Estimates from a network trained on simulations for known or invented materials (not first-principles results)

Crystal & Symmetry & System & Theory & Result \\
\hline
CaMgTe6 (calcium magnesium telluride) & Cm, No. 8 & (20-1)-oriented surface & ML-r²SCAN & energy of carbon adsorption with the regularized-restored SCAN (r²SCAN) functional 4.4 eV \\
YGa6Cu3Ge5 (yttrium gallium copper germanide) & P3m1, No. 156 & (0001)-oriented surface & ML-BEEF-vdW, on RPBE's structures & N adsorption energy (BEEF-vdW) 0.7 eV \\
MgCrN2 (magnesium chromium nitride) & Pna21, No. 33 & (210)-oriented surface & an ML model of the study of adsorption in HSE06+D4 (starting from r2SCAN's structures) & CO adsorption energy (HSE06+D4) -1.4 eV \\
FeInSi & P21/m & (100) surface & ML-RPBE & adsorption energy of atomic oxygen at the GGA-RPBE level 0.3 eV \\
TiCu & P4/nmm & (001) surface & ML-BEEF-vdW, on RPBE's structures & O adsorption energy (BEEF-vdW) -1.3 eV \\
BaCa3O4 (barium calcium oxide) & P-62c, No. 190 & (10-11)-oriented surface & ML-RPBE & adsorption energy of atomic hydrogen at the GGA-RPBE level 0.0 eV \\
CrPd3Cu2 & Cmmm & (110) surface & ML-RPBE & adsorption energy of atomic nitrogen at the GGA-RPBE level 0.2 eV \\
Nd-Pd-Ga compound NdPdGa3 & Cccm, No. 66 & (021)-oriented surface & ML-r²SCAN & r2SCAN-calculated adsorption energy E_ads for OH -1.3 eV \\
VW4Se10 (vanadium tungsten selenide) & R3m, No. 160 & (01-12)-oriented surface & an ML model of the study of adsorption in HSE06 (starting from r2SCAN's structures) & hydrogen adsorption energy calculated with the HSE06 hybrid functional -0.8 eV \\
Sc-Au-Zn compound Sc2AuZn & P4/mmm, No. 123 & (100)-oriented surface & ML-BEEF-vdW, on RPBE's structures & H adsorption energy (BEEF-vdW) -0.7 eV \\
NiCu2Te2 (nickel copper telluride) & C2, No. 5 & (001)-oriented surface & an ML model of the study of adsorption in HSE06+D4 (starting from r2SCAN's structures) & HSE06-D4 E_ad of F 0.6 eV \\
Cd4ScAlO7 (cadmium scandium aluminum oxide) & P63/mmc, No. 194 & (10-10)-oriented surface & ML-RPBE & CO adsorption energy using the revised PBE functional of Hammer, Hansen and Nørskov -0.4 eV \\